Machine-learning estimates for materials that may not exist (not simulated directly)

With ML-DFT (r2SCAN), we obtain for InMgCa2 in Fm-3m an imaginary part of the interband dielectric function at 1.25 eV of 13.

With ML-DFT (r2SCAN), we obtain for PdSn3As4 in P42/mmc an imaginary part of the interband dielectric function at 1.25 eV of 34.

With ML-DFT (r2SCAN), we obtain for Sr2MgSn in Pm-3 an imaginary part of the interband dielectric function at 1.25 eV of 20.

Calculations on Al4InIrCa2 in Amm2 with ML-DFT (r2SCAN) yield an imaginary part of the interband dielectric function at 1.25 eV of 21.

With ML-DFT (r2SCAN), we obtain for Hf5Ga2P3 in R-3m an imaginary part of the interband dielectric function at 1.25 eV of 28.

With ML-DFT (r2SCAN), we obtain for Ni6V6Ca in Immm an imaginary part of the interband dielectric function at 1.25 eV of 41.

With ML-DFT (r2SCAN), we obtain for ScPd5Au4 in Cmmm an imaginary part of the interband dielectric function at 1.25 eV of 30.

With ML-DFT (r2SCAN), we obtain for Mo2TmSi2 in I4/mmm an imaginary part of the interband dielectric function at 1.25 eV of 23.

With ML-DFT (r2SCAN), we obtain for ZnPd2Sr2Si in P4/mmm an imaginary part of the interband dielectric function at 1.25 eV of 18.

With ML-DFT (r2SCAN), we obtain for Au3La2Si in Pmm2 an imaginary part of the interband dielectric function at 1.25 eV of 25.

Calculations on ZrV4Fe2Si3Pt18 in P3m1 with ML-DFT (r2SCAN) yield an imaginary part of the interband dielectric function at 1.25 eV of 41.

With ML-DFT (r2SCAN), we obtain for Zn6ZrSc2 in P6/mmm an imaginary part of the interband dielectric function at 1.25 eV of 22.

Calculations on IrMoAg5Ni16Zn5 in Cm with ML-DFT (r2SCAN) yield an imaginary part of the interband dielectric function at 1.25 eV of 44.

Calculations on Ga5Si3PdRh4W4 in C2 with ML-DFT (r2SCAN) yield an imaginary part of the interband dielectric function at 1.25 eV of 26.

Calculations on InZnIrZr in F-43m with ML-DFT (r2SCAN) yield an imaginary part of the interband dielectric function at 1.25 eV of 27.

Calculations on FeSn4SeS2 in C2 with ML-r2SCAN+rVV10 yield an imaginary part of the interband dielectric function at 1.25 eV of 16.

Calculations on Y6C3TeS2 in C2/m with ML-r2SCAN+rVV10 yield an imaginary part of the interband dielectric function at 1.25 eV of 7.

Calculations on ZnPdIr2B in P4/mmm with ML-DFT (r2SCAN) yield an imaginary part of the interband dielectric function at 1.25 eV of 26.

With ML-DFT (r2SCAN), we obtain for Mn5Au4 in I4/mmm an imaginary part of the interband dielectric function at 1.25 eV of 22.

With ML-DFT (r2SCAN), we obtain for MnThHf2GeB3 in P-42m an imaginary part of the interband dielectric function at 1.25 eV of 27.

Calculations on Hf3CdB4 in P3m1 with ML-DFT (r2SCAN) yield an imaginary part of the interband dielectric function at 1.25 eV of 25.

Calculations on AlCuCoMg3Y3 in P-6 with ML-DFT (r2SCAN) yield an imaginary part of the interband dielectric function at 1.25 eV of 29.

Calculations on Sn4CuLa2 in R-3m with ML-DFT (r2SCAN) yield an imaginary part of the interband dielectric function at 1.25 eV of 28.

With ML-DFT (r2SCAN), we obtain for Al3NiCa2 in Cm an imaginary part of the interband dielectric function at 1.25 eV of 26.